HgCa3(CO3)4 [R32] was studied in ML-HSE06, where its predicted E_g equals 3.86 eV.

KCdBr5 [Pnma] was studied in ML-HSEsol, where its predicted E_g equals 2.81 eV.

Ga2AuC9SeN10 [Pnma] was studied in ML-HSE06, where its predicted E_g equals 2.06 eV.

Within ML-HSE06, Ti2Lu2O5Se2 [R3m] is found to have a predicted E_g of 1.04 eV.

potassium indium sulfide (KIn3S5) [C2/m] was studied in ML-DD-r2SCANH with spin-orbit coupling, where its predicted E_g equals 2.97 eV.

silver lanthanum iodide (AgLaI4) [P4/mmm] was studied in an ML model of an optimally tuned hybrid with spin-orbit coupling, where its predicted E_g equals 3.27 eV.

Within ML-HSE06, zirconium tin sulfide (ZrSn2S4) [Pbam] is found to have a predicted E_g of 1.33 eV.

Within ML-DD-RSH-CAM with spin-orbit coupling, cesium gallium telluride (CsGaTe2) [I4/mcm] is found to have a predicted E_g of 1.91 eV.

Ba2RhHg [R3m] was studied in ML-HSE06, where its predicted E_g equals 0.00 eV.

Within ML-HSE06, MoRuScCdBa4O12 [Pmmn] is found to have a predicted E_g of 2.39 eV.

thallium lanthanum molybdenum oxide (TlLaMo2O8) [I-4] was studied in ML-G0W0 with spin-orbit coupling, where its predicted E_g equals 4.07 eV.

NiHgGe2O6 [C2/c] was studied in ML-HSE06, where its predicted E_g equals 2.74 eV.

Within ML-HSE06, CrY6Ge2O14 [I-4m2] is found to have a predicted E_g of 2.85 eV.

barium indium aluminum telluride (BaInAlTe4) [Pnnm] was studied in ML-HSE06, where its predicted E_g equals 1.75 eV.

Within ML-HSE06, yttrium iridium phosphide (Y2Ir2P) [Pmmm] is found to have a predicted E_g of 0.00 eV.

Cr2GeAsSe6 [R3] was studied in ML-HSE06, where its predicted E_g equals 0.13 eV.

Within ML-HSE06, CNOF5 [P1] is found to have a predicted E_g of 5.41 eV.

Cs2Rh3S4 [Fmmm] was studied in ML-HSE06, where its predicted E_g equals 1.47 eV.

magnesium nickel chromium oxide (Mg2NiCrO6) [I4/m] was studied in ML-HSE06, where its predicted E_g equals 1.08 eV.

InGeS3 [P-62m] was studied in ML-G0W0 with spin-orbit coupling, where its predicted E_g equals 2.07 eV.

Within ML-HSE06, Cs2CdMnF6 [Fm-3m] is found to have a predicted E_g of 4.18 eV.

Within ML-HSE06, Rb2Zn2SbAs [P-6m2] is found to have a predicted E_g of 0.65 eV.

K3TeMg2Cl9 [P-3m1] was studied in ML-HSE06, where its predicted E_g equals 2.64 eV.

Within ML-HSE06, lanthanum yttrium platinum boride (LaYPt8B2) [P6/mmm] is found to have a predicted E_g of 0.00 eV.

Au4VF4Br [I2_12_12_1] was studied in ML-HSEsol, where its predicted E_g equals 0.68 eV.

rubidium terbium oxide (RbTbO2) [R-3m] was studied in ML-HSE06 (remark: 4f levels left out), where its predicted E_g equals 5.06 eV.

Within ML-HSE06, K2Co2Te [Fmmm] is found to have a predicted E_g of 0.83 eV.

chromium magnesium molybdenum sulfide (Cr2MgMoS6) [Fm-3m] was studied in ML-HSE06, where its predicted E_g equals 0.63 eV.

Within ML-HSE06, EuAl13Fe6BRh3 [I-4] is found to have a predicted E_g of 0.00 eV.

Within ML-HSE06, francium copper magnesium telluride (FrCuMgTe2) [Cmme] is found to have a predicted E_g of 2.73 eV.

Within ML-GW (G0W0 from HSE06), Bi2SbTe5 [R3m] is found to have a predicted E_g of 0.23 eV.

Within ML-DD-RSH-CAM with spin-orbit coupling, cesium potassium lanthanum fluoride (Cs2KLaF6) [P2_1/c] is found to have a predicted E_g of 11.25 eV.